Approximate values: calculated results with some random noise added.

In the case of Hf migration by the vacancy mechanism in TiO2 (P42/mnm, rutile, on Ti's site, paired with a vacancy of Ti, charge -4), the migration barrier along [0 0 1] from approximate r²SCAN is 1.93 eV.
Evaluating the energy barrier for migration within the (0 0 1) plane for Co interstitial migration in 4H-SiC (#186, charge state 0, unpaired electrons: 1) with approximate r²SCAN gives about 1.78 eV.
Using approximate HSE, we find that the energy barrier for migration within the (0 0 1) plane for B interstitial migration in 4H-SiC (#186, charge state +3) is about 1.49 eV.
The approximate r²SCAN data give the E$_{mig}$ for 3D diffusion for vacancy-assisted diffusion of substitutional Si on Mo sites in bcc Mo (#229) as about 1.7 eV.
